A fitted model's guesses for known or invented materials.

Calculations on the (112̄0) surface plane of HgSi₁₈C₁₈ in P3m1 with an ML model of the study of adsorption in HSE06 (starting from r2SCAN's structures) yield an OH adsorption energy (HSE06) of -1.1 eV.

Calculations on Sr₂GeP₄Se₁₅ in R3 with ML-r2SCAN+rVV10 (remark: without LO-TO splitting) yield an ω_max(Γ) of 471 cm-1.

Calculations on one protactinium and one lead atom with their lattice sites swapped in Pb₃Pa₂S₈ in C2/m (charge: 0) with ML-r2SCAN+rVV10 yield a total energy change on exchanging the positions of two nearby atoms of 0.0 eV.

With ML-r2SCAN+rVV10 with HSE06 band edges, we obtain for KBr(001) (rock salt type) covered by V(110) a ΦBn of 1.1 eV.

Calculations on ZnNiBr₄ in R3̄m with ML-r2SCAN+U+rVV10 yield an electron effective mass of 4 m_0.

Calculations on the (010) surface plane of SmBiAl₂Mo₂O₁₂ in Pc with ML-RPBE yield a Cl adsorption energy (RPBE) of 0.4 eV.

With ML-r2SCANh, we obtain for perovskite gadolinium scandium oxide an optical permittivity ε_opt of 4.2.

With ML-r2SCAN+U, we obtain for Cs₂Fe₇O₁₈ in P1̄ a hole effective mass mp* of 8 m_0.

With ML-r2SCAN+rVV10, we obtain for Cs2GeSeO3 in C2/m an electron effective mass of 1.0 m_0.

With ML-r²SCAN, we obtain for InNb5Fe6 in Immm a bare plasma frequency ωpl of 2.7 eV.

Calculations on C at the Ga position (C(Ga)) in Ga₇AlO₁₂ in P1̄ with ML-HSE06 (remark: further charges may be stable) yield a trap level Et − Ev (+/0) of 4.2 eV.

Calculations on In₂O₃(0001) (corundum structure) covered by Ir(111) with ML-r2SCAN+rVV10 with HSE06 band edges yield a ΦBn of 0.4 eV.